Surrogate-model predictions

ML-estimated r²SCAN+rVV10 gives cubic Mo₃Si (110) grown on TaN (112̄0) (P6̄m2) an interface separation energy of 4.5 J m-2. ML-estimated r²SCAN+rVV10 gives α-Al (100) grown on orthorhombic Cd₂GeAs₄ (001) (remark: this method failed a lab check: work of separation) an interface separation energy of 0.94 J m-2. ML-estimated r²SCAN+rVV10 predicts that cubic PrH₂ (111) grown on cubic Fe₃O₄ (111) has an interface separation energy of 2.15 J m-2. ML-estimated r²SCAN+rVV10 predicts that monoclinic TaTe₂ (201̄) grown on B2 NdHg (111) has an interface separation energy of 1.46 J m-2. ML-estimated r²SCAN+rVV10 predicts that cubic LaPd₃ (110) grown on tetragonal PdHg (110) has an interface separation energy of 2.45 J m-2. ML-estimated r²SCAN+rVV10 gives Pm-3m LaPb3(111) on P-3m1 HfS2(0001) (remark: this method failed a lab check: work of separation) an interface separation energy of 0.61 J m-2. ML-estimated r²SCAN+rVV10 gives H-phase Ti₂AlN (0001) grown on columbite-type CaNb₂O₆ (100) (remark: this method failed a lab check: work of separation) an interface separation energy of 0.48 J m-2. ML-estimated r²SCAN+rVV10 gives orthorhombic PdGe (111) grown on trigonal Ta₂C (0001) an interface separation energy of 4.1 J m-2. ML-estimated r²SCAN+rVV10 predicts that fcc Cu (100) grown on orthorhombic InBr (110) (remark: this method failed a lab check: work of separation) has an interface separation energy of 0.93 J m-2. ML-estimated r²SCAN+rVV10 predicts that Fm-3m Rb2TeCl6(111) on R-3m Sb2Te2Se(0001) has an interface separation energy of 0.23 J m-2. ML-estimated r²SCAN+rVV10 gives rhombohedral Ca₂PI (0001) grown on orthorhombic Sr₂SnS₄ (100) an interface separation energy of 0.17 J m-2. ML-estimated r²SCAN+rVV10 predicts that cubic LaSe (100) grown on face-centered cubic Pd (100) has an interface separation energy of 3.05 J m-2. ML-estimated r²SCAN+rVV10 gives the Sr (111)/TaN (101̄0) (tungsten carbide structure) interface (remark: this method has passed no lab check, and failed one on pairs that react) a work of interfacial separation per unit area of 2.02 J m-2. ML-estimated r²SCAN+rVV10 gives full-Heusler Co₂FeAl (110) grown on face-centered cubic Rh (100) an interface separation energy of 4.89 J m-2. ML-estimated r²SCAN+rVV10 gives the K (110)/Na₂O (111) (antifluorite type) interface (remark: this method failed a lab check: a work of adhesion's change between two substrates) a work of interfacial separation per unit area of 0.23 J m-2. ML-estimated r²SCAN+rVV10 gives Amm2 BaTiO3(010) on P-3m1 CaCd2As2(0001) an interface separation energy of 0.65 J m-2. ML-estimated r²SCAN+rVV10 predicts that cubic ZrO₂ (110) grown on orthorhombic Sc₂S₃ (001) has an interface separation energy of 1.54 J m-2. ML-estimated r²SCAN+rVV10 gives cubic Ge (100) grown on half-Heusler NbFeSb (110) an interface separation energy of 2.63 J m-2. ML-estimated r²SCAN+rVV10 predicts that cubic CaF₂ (111) grown on cubic Na₂S (111) has an interface separation energy of 0.32 J m-2. ML-estimated r²SCAN+rVV10 gives Fm-3m Cu(111) on Pm-3m Ti3AlC(110) an interface separation energy of 3.92 J m-2. ML-estimated r²SCAN+rVV10 gives orthorhombic Fe₃C (010) grown on MAX-phase Ti₂GaN (0001) an interface separation energy of 4.92 J m-2. ML-estimated r²SCAN+rVV10 gives orthorhombic NaAlF₄ (010) grown on tetragonal WO₃ (001) an interface separation energy of 0.22 J m-2. ML-estimated r²SCAN+rVV10 predicts that hexagonal NbN (101̄0) grown on hexagonal MoN (101̄0) has an interface separation energy of 3.11 J m-2. ML-estimated r²SCAN+rVV10 predicts that TiO₂ (110) (P4₂/mnm) grown on orthorhombic Sr₂PdO₃ (001) has an interface separation energy of 0.78 J m-2. ML-estimated r²SCAN+rVV10 gives hexagonal VP (101̄0) grown on Cu3Au-type HfIr₃ (100) an interface separation energy of 4.61 J m-2. ML-estimated r²SCAN+rVV10 predicts that InSe (0001) (P6₃/mmc) grown on tetragonal Ba₂SnO₄ (001) has an interface separation energy of 0.32 J m-2. ML-estimated r²SCAN+rVV10 predicts that tetragonal Pd₄Se (110) grown on tetragonal CoPt (001) has an interface separation energy of 3.38 J m-2. ML-estimated r²SCAN+rVV10 gives tetragonal V₃B₂ (201) grown on cubic AlAs (110) (remark: this method failed a lab check: work of separation) an interface separation energy of 2.47 J m-2. ML-estimated r²SCAN+rVV10 predicts that trigonal TiSe₂ (0001) grown on hexagonal KSnAs (101̄0) (remark: this method failed a lab check: work of separation) has an interface separation energy of 0.61 J m-2. ML-estimated r²SCAN+rVV10 gives hexagonal LaCu₂ (0001) grown on tetragonal BaTe₂ (100) (remark: this method failed a lab check: work of separation) an interface separation energy of 1.96 J m-2. ML-estimated r²SCAN+rVV10 predicts that P6/mmm LaGa2(10-12) on I4/mmm BaO2(001) (remark: this method failed a lab check: work of separation) has an interface separation energy of 1.72 J m-2. ML-estimated r²SCAN+rVV10 gives P-31m Ta2N(10-10) on C2/c Ta2O5(100) (remark: this method failed a lab check: work of separation) an interface separation energy of 2.6 J m-2.